{"formula": "trigonal aluminum iron gallium germanide Al3FeGa3Ge2", "sg": "P-3m1", "xc": "ML-r²SCAN", "Im ε_inter at ħω = 1.25 eV": 24.5}
{"formula": "triclinic LiGeSe2", "sg": "P-1", "case": "N-on-Se substitution", "xc": "ML-HSE", "remark": "further charges may be stable", "acceptor level (-/0) below Ec [eV]": 1.41}